Machine-learning estimates for possibly hypothetical materials (not simulated directly).

According to ML-r²SCAN+rVV10 with HSE06 band edges, Sc$_2$Se$_3$(001) (Fddd) on top of CdS(111)A (F$\bar{4}$3m) has a valence offset (film less substrate) of 0.79 eV.